Approximate values: calculated results with some random noise added.

In this work, the ΔE$_{v}$ (Ba$_{0.5}$Pb$_{0.5}$ZrO$_{3}$ relative to Ba$_{0.5}$Pb$_{0.5}$Hf$_{0.75}$Ge$_{0.25}$O$_{3}$) for Ba0.5Pb0.5ZrO3/Ba0.5Pb0.5Hf0.75Ge0.25O3 on Ba0.5Pb0.5Hf0.75Ge0.25O3(001) at the approximate dielectric-dependent hybrid + spin-orbit coupling level is about 0.3 eV.
Approximate dielectric-dependent hybrid + spin-orbit coupling | a Sr$_{0.5}$Pb$_{0.5}$HfO$_{3}$/PbSnO$_{3}$ heterostructure on a (001) PbSnO$_{3}$ substrate | ΔE$_{v}$ (Sr$_{0.5}$Pb$_{0.5}$HfO$_{3}$ relative to PbSnO$_{3}$) | 0.29 eV
The approximate HSE06 + spin-orbit coupling value of the ΔE$_{v}$ (In$_{0.0625}$Ga$_{0.9375}$P relative to In$_{0.0625}$Al$_{0.3125}$Ga$_{0.625}$P) for an InGaP (In content 6.25%)/In$_{0.0625}$Al$_{0.3125}$Ga$_{0.625}$P heterostructure on a (001) GaP substrate is 0.19 eV.
For an AlGaSb (Al content 87.5%)/InAlSb (In content 6.25%) heterostructure on a (001) GaSb substrate, we find the approximate HSE06 + spin-orbit coupling ΔE$_{v}$ (Al$_{0.875}$Ga$_{0.125}$Sb relative to In$_{0.0625}$Al$_{0.9375}$Sb) to be about 0.11 eV.
Note on Hg0.0625Zn0.9375Se0.8125Te0.1875/Zn0.25Cd0.75S0.25Se0.75 on InP(110): ΔE$_{v}$ (Hg$_{0.0625}$Zn$_{0.9375}$Se$_{0.8125}$Te$_{0.1875}$ relative to Zn$_{0.25}$Cd$_{0.75}$S$_{0.25}$Se$_{0.75}$) with approximate HSE06 + spin-orbit coupling is 0.51 eV.
In the approximate HSE06 + spin-orbit coupling description of In0.75Al0.25As/In0.875Ga0.125As on InP(001), the ΔE$_{v}$ (In$_{0.75}$Al$_{0.25}$As relative to In$_{0.875}$Ga$_{0.125}$As) is -0.13 eV.
